Surrogate-model predictions

ML-predicted HSE06 run on monoclinic HfO2, complex of Ba at a Hf site and Mn on the Hf site (remark: shallow levels aren't counted) finished: transition level above valence band (-3/-4) = 3.64 eV